Learned estimates of DFT results for known or invented materials (not simulated directly).

With ML-r2SCAN, we obtain for the (201) surface of Tl2Sn2O3 (I213) a surface energy of 0.30 J/m2. With ML-PBEsol, we obtain for the (010) surface of AgMgIn2As3O12 (C2/c) a surface energy of 0.68 J/m2. Calculations on the (102) facet of Ir4Ta3Ti (P4/mmm) with ML-r2SCAN yield a surface energy of 2.61 J/m2. Calculations on the (20-23) facet of SeSr (P6222) with ML-r²SCAN+rVV10 yield a surface energy of 0.71 J/m2. With ML-r2SCAN, we obtain for the (001) facet of ordered ZrGe0.125Si0.875 (C2) a surface energy of 1.87 J/m2. Calculations on the (114) facet of N4Na3PSr2 (I4/mmm) with ML-r2SCAN yield a surface energy of 0.60 J/m2. With ML-r2SCAN, we obtain for the (210) facet of CoRh8 (I4/mmm) a surface energy of 2.48 J/m2. Calculations on the (11-20) surface of Cu3Cr4S8 (R3m) with ML-r²SCAN+rVV10 yield a surface energy of 0.94 J/m2. With ML-r2SCAN, we obtain for the (010) facet of MgN3SmSr2 (Cmcm) a surface energy of 0.70 J/m2. Calculations on the (010) facet of Ni12P9S20Sc28Sn3 (C2/m) with ML-r2SCAN yield a surface energy of 1.03 J/m2. Calculations on the (01-12) facet of BaHInPb (P3m1) with ML-r²SCAN+rVV10 yield a surface energy of 0.68 J/m2. Calculations on the (01-1) facet of NNbO5TiZn2 (P-1) with ML-r2SCAN yield a surface energy of 0.99 J/m2.